Machine-learning estimates, not calculations

compound; symmetry; system; theory; remark; result
wurtzite GaN; P63mc; Nb_Ga-Sr_Ga pair; estimated HSE06; -; binding energy with the Fermi level at mid-gap 1.23 eV
β-Ga2O3; -; F_i defect adjacent to Zn on the Ga sublattice; ML-predicted HSE06; shallow levels aren't counted; thermodynamic charge transition level (-1/-2) from the valence band 1.9 eV